compound, space group, system, theory, result
Pb(001) on LaAlO3(10−14), -, -, ML-r2SCAN+rVV10, vertical distance across the interface 2.4 Å
Dy2HfO5, Pnma, at 300 K, ML-DFT-r2SCAN, median v_g of heat-carrying phonons 2.7 km/s
Mn5Ge3, Cmcm, -, ML-DFT-r2SCAN, imaginary part of the dielectric constant due to interband transitions at 2 eV 19
BaIn2Se4, I422, -, ML-r2SCAN+rVV10, amorphous limit of the lattice thermal conductivity 0.39 W/m·K